ML-r2SCAN+rVV10 gives GaS2 [P-1] (at 300 K) a heat-capacity-weighted phonon–phonon linewidth in per cent of frequency of 1.56.
ML-r2SCAN gives GaO3Ru [R32] a mean atomic volume of 10.12 Å³/atom.